compound & space group & case & theory & remark & result \\
\hline
Zn0.375Cd0.375Mg0.25Se/CdS0.75Se0.125Te0.125 on InP(001) & - & - & ML-HSE06 + spin-orbit coupling & this method failed a lab check & VBO (Zn$_{0.375}$Cd$_{0.375}$Mg$_{0.25}$Se relative to CdS$_{0.75}$Se$_{0.125}$Te$_{0.125}$) -0.14 eV \\
Ba$_2$Sr$_3$Ca$_3$Cd$_2$Cl$_{20}$ & #15 & - & ML-r2SCAN+rVV10 & - & bulk elastic modulus 34.3 GPa \\
tantalum cobalt silicide TaCo$_6$Si$_6$ & #71 & - & ML-r2SCAN & - & E$_{form}$ -0.42 eV atom⁻¹ \\
74.2TiO$_2$·25.8Bi$_2$O$_3$ glass & - & - & ML-r2SCAN with HSE06's shift & a learned potential made the glass; this method failed a lab check & estimated Tauc gap 3.64 eV \\
SeH2 & P1 & - & ML-r2SCAN+rVV10 & - & effective mass of electrons 0.55 m_0 \\
BaCa$_8$Y$_3$FeAs$_2$S$_{12}$ & #14 & (21-1) surface plane, from the bulk band edges & ML-r2SCAN & - & ionization potential 4.03 eV \\
Pm-3m Pd3Sn(100) on I-42d CuInSe2(101) & - & - & ML-r2SCAN+rVV10 & this method failed a lab check & work of separation (WoS) 1.87 J m-2 \\
β-Al0.75Ga1.25O3/β-In0.5Ga1.5O3 on β-Al0.5In0.25Ga1.25O3(−201) & - & - & an ML model of a dielectric-dependent hybrid + spin-orbit coupling & this method failed a lab check & CBO (β-In$_{0.5}$Ga$_{1.5}$O$_3$ relative to β-Al$_{0.75}$Ga$_{1.25}$O$_3$) -0.70 eV \\
InAlP$_2$(110) with a Sc$_5$Sn$_3$ overlayer & - & - & ML-r2SCAN with HSE06 band edges & this method failed a lab check & electron barrier height 0.88 eV \\
Cu4Au4SeS3 & P-1 & Cu vacancy & ML-r2SCAN+rVV10 with HSE06 band edges & further charges may be stable & (0/-) thermodynamic transition level above the valence band edge 0.02 eV \\
Ga$_{11}$Sb$_{25}$Se$_{64}$ glass & - & - & ML-HSE06 & a learned potential made the glass & estimated bandgap without tail states 1.75 eV \\
barium yttrium titanium oxide BaY$_2$TiO$_6$ & #15 & - & ML-HSE06 & - & estimated band gap 5.36 eV \\
Al0.0625Ga0.9375P/Al0.5Ga0.5P on AlAs0.625P0.375(001) & - & - & ML-HSE06 + spin-orbit coupling & this method failed a lab check & VBO (Al$_{0.0625}$Ga$_{0.9375}$P relative to Al$_{0.5}$Ga$_{0.5}$P) 0.28 eV \\
Ag3InGa8Se14 & Cm & - & ML-r2SCAN & - & ion-clamped dielectric constant (r²SCAN) 7.24 \\
Ba$_4$Ra$_4$C$_3$O$_2$ & #12 & (100) surface plane & ML-RPBE & - & adsorption energy of atomic hydrogen at the GGA-RPBE level -0.55 eV \\
Li$_3$Mn$_{14}$Te$_7$N$_9$ & #187 & (10-12) surface plane & ML-r2SCAN & - & vacuum work function 4.28 eV \\